Machine-learning estimates, not calculations

estimated HSE06 hybrid DFT predicts that As<sub>Hf</sub>-K<sub>i</sub> in monoclinic hafnia (remark: shallow levels aren't counted) has a transition level above valence band (+2/0) of 3.06 eV.